## MoCr2Si6 (C222)
ML-DFT (r2SCAN) results
⟨ħω_LO⟩: 51.8 meV

## BaSr2As2 (P-3m1)
ML-r²SCAN+rVV10 and r²SCAN results
⟨ħω_LO⟩: 19.6 meV